# Approximate values from a learned model for possibly hypothetical materials (not simulated directly)

orthorhombic Na$_3$Mg$_2$RuO$_6$ (space group Pna2$_1$) by ML-r2SCAN → logarithmic volume derivative of the magnetic moment 0.11
cubic TaN(100) contact to ThO$_2$(111) by ML-r2SCAN+rVV10 with HSE06 band edges (remark: this method failed a lab check) → p-type barrier height 4.59 eV
tetragonal Hf$_2$RhIn (space group P4/mmm) by ML-r2SCAN → reflectance at a wavelength of 633 nm 52.1 %
monoclinic LaAgTeS (space group P2$_1$) by ML-r2SCAN+rVV10 and r2SCAN → stabilisation energy of the hole polaron 25.0 meV
Lu17PdAl6O36 (space group P1) by ML-r2SCAN → E 202 GPa
monoclinic Mg$_8$Ir$_2$Pd (space group Pm) by ML-r2SCAN → maximum plasma energy ħω_p 5.01 eV
NdDy2O4Cl (space group P3) by ML-r2SCAN → double refraction 0.027
orthorhombic YAgTeS (space group Cmm2) by ML-HSE06 → predicted smallest same-k valence-to-conduction gap with SOC 1.57 eV
cubic Tb$_2$Th$_2$O$_7$ (space group Fd-3m) by ML-r2SCAN shifted to the HSE06 gap → ideal PCE at 0.5 μm absorber thickness (direct transitions only) 0.0 %
hexagonal La$_3$PdNAu (space group P-6m2) by ML-r2SCAN+rVV10 → ε$_2$^inter(0.75 eV) 37.5
monoclinic Cu$_3$Ge$_6$Sb$_2$As$_4$ (space group C2/m) by ML-r2SCAN+rVV10 → CIELAB lightness L* 73.1
MgHfMn2 (space group P3) by ML-r2SCAN → ε$_2$^inter(0.75 eV) 50.0